Au4Bi4IrMg2Th in C2/m
functional: ML-r2SCAN+rVV10
interband ε2 (0.75 eV): 39.5

RhPtZr5 in P4/mmm
functional: ML-r2SCAN
interband ε2 (0.75 eV): 53

CNTa4 in P2/m
functional: ML-r2SCAN
interband ε2 (0.75 eV): 26.9

BiHf6Te in P4/mmm
functional: ML-r2SCAN
interband ε2 (0.75 eV): 38.0

Ir10Rh2Te2V in Pbam
functional: ML-r2SCAN+rVV10
interband ε2 (0.75 eV): 81

AlCa2Ti7 in P-4m2
functional: ML-r2SCAN
interband ε2 (0.75 eV): 45.8

CSc2Si in R-3m
functional: ML-r2SCAN
interband ε2 (0.75 eV): 6.5

V3Re2Mn in P4/mmm
functional: ML-r2SCAN
interband ε2 (0.75 eV): 57

TiIrZn2 in Pmmn
functional: ML-r2SCAN
interband ε2 (0.75 eV): 18.3

ordered YCo2In0.5Ga1.5 in P-4m2
functional: ML-r2SCAN
interband ε2 (0.75 eV): 48.2

ordered BaPd3In0.5Ga0.5 in R-3m
functional: ML-r2SCAN
interband ε2 (0.75 eV): 41.7

AlMg3Pd3Zn5 in Cmmm
functional: ML-r2SCAN
interband ε2 (0.75 eV): 55

AgGaSc4 in P4/mmm
functional: ML-r2SCAN
interband ε2 (0.75 eV): 37.3

O2Co3ZnGe4 in P-4m2
functional: ML-r2SCAN
interband ε2 (0.75 eV): 28.1

C15 Ir2Yb
functional: ML-r2SCAN
interband ε2 (0.75 eV): 72

AuBi3Ga3Ir in Cmmm
functional: ML-r2SCAN+rVV10
interband ε2 (0.75 eV): 55

CuInNi in Cmcm
functional: ML-r2SCAN
interband ε2 (0.75 eV): 30.0

PdSnTb in P6_3/mmc
functional: ML-r2SCAN
interband ε2 (0.75 eV): 17.1

Cu2Fe8Ga2Ni31ScSi4 in Pmmm
functional: ML-r2SCAN
interband ε2 (0.75 eV): 59

Au3BiIn4Pt2 in I-4m2
functional: ML-r2SCAN
interband ε2 (0.75 eV): 76

Gd3Mg7Ni4 in C2/m
functional: ML-r2SCAN
interband ε2 (0.75 eV): 62

Ba4CuNiZn14 in Im-3m
functional: ML-r2SCAN
interband ε2 (0.75 eV): 47.2

BiCr6Sb2Sc3 in P-1
functional: ML-r2SCAN
interband ε2 (0.75 eV): 28.7

Ca4Pd2Sn5 in C2/m
functional: ML-r2SCAN
interband ε2 (0.75 eV): 33.7

Ga3Nb2Rh in P2_1/m
functional: ML-r2SCAN
interband ε2 (0.75 eV): 47.4

BaCu2Pt2 in C2/m
functional: ML-r2SCAN
interband ε2 (0.75 eV): 23.6

La4Pd3PtZn6 in C2/m
functional: ML-r2SCAN
interband ε2 (0.75 eV): 57

Y5P4Se in I4/m
functional: ML-r2SCAN
interband ε2 (0.75 eV): 0.494

As2NaZr in P-3m1
functional: ML-r2SCAN
interband ε2 (0.75 eV): 7.2

Ga2IrNiTh in P4/nmm
functional: ML-r2SCAN
interband ε2 (0.75 eV): 43.8

AgAsCa2 in R3m
functional: ML-r2SCAN+rVV10
interband ε2 (0.75 eV): 9.1

NiZn5 in Cm
functional: ML-r2SCAN
interband ε2 (0.75 eV): 31.1